Surrogate-model predictions

the Sr<sub>2</sub>Nb<sub>5</sub>O<sub>9</sub>(001) (P4/mmm)/TiC(100) (Fm-3m) interface was studied in surrogate r²SCAN+rVV10, where its work of separation equals 2.71 J/m².

the Cu(100) (Fm-3m)/TaIrTe<sub>4</sub>(001) (Pmn2<sub>1</sub>) interface was studied in surrogate r²SCAN+rVV10, where its work of separation equals 1.11 J/m².